Learned estimates of DFT results for real and hypothetical materials:

## I41md NbAs(103) on P21/c As2Se3(010)
ML-r2SCAN+rVV10 results
remark: this method failed a lab check
work of separation: 0.53 J/m²

## Nd28C2O41 [P3], at 300 K
ML-DFT-r2SCAN results
isotopically pure lattice thermal conductivity: 2.30 W/(m K)